Machine-learning estimates, not calculations

formula & functional & remark & interface separation energy [J/m^2] \\
\hline
I4/mmm In(001) on Pnma BiCuS2(001) & ML-predicted r2SCAN+rVV10 & this method failed a lab check: work of separation & 0.6 \\
F-43m GaAs(111)B on R-3m TlSbTe2(0001) & ML-predicted r2SCAN+rVV10 & - & 0.5 \\